{"formula": "BiBe/a-HfO2 stack", "xc": "ML-r2SCAN", "remark": "a learned potential made the glass", "unrelaxed work of separation [J/m²]": 1.6}